These calculated values have been blurred a little, so none is exact.

The short answer is that the approximate r²SCAN+rVV10 rigid work of separation for WSe₂ monolayer in contact with Pb(111) is 0.4 J/m2.
Within the approximate HSE06 approximation, the E_bind (> 0 is attractive) for neutral pair from neutral constituents for Al on Si's site next to a vacancy of O in alpha-quartz SiO2 (P3221) takes the value 1.8 eV.
When a Σ5(310) grain boundary in Mo with O for its tight atom is treated with approximate r²SCAN (Ansatz, on a learned potential's structure, mesh ang: 24), the energy of segregation per defect is about -2.7 eV.
Modelling Tl in place of Ge at the interface of GaAs on Ge(001) (1.55×10¹⁴ per cm²) with approximate HSE06, one finds that the interface segregation energy E_seg with respect to bulk Ge is about -0.61 eV.
For Ca2N on c-BN(110) (remark: this method failed its lab check), the barrier height Φ_Bp expected from approximate r²SCAN with HSE06 band edges is 3.8 eV.
Evaluating the E_m (3D) for Hfᵢ migration in rhombohedral lanthanum aluminum oxide (q=+2, unpaired electrons: 2) (remark: In HSE06 the form with 0 unpaired electrons is 0.05 eV lower, and its own barrier is 2.66 eV) with approximate r²SCAN gives about 2.52 eV.
Here the (0/−) level relative to the valence band maximum for La_Hf–Sr_Hf in o-hafnium dioxide (Pca2₁, #29) (remark: the host may rearrange around La_Hf–Sr_Hf(0)) is given by approximate PBE0 as 1.57 eV.
